Rough figures, taken from calculations and perturbed at random

alpha-Al2O3 (space group R-3c), N on O's site next to Si on Al's site by approximate HSE06 → transition level above valence band (0/-2) 6.78 eV
wurtzite GaN, aluminum at a gallium site paired with a F_N substitution by approximate HSE06 → ε(+2/0) above the valence band maximum 2.41 eV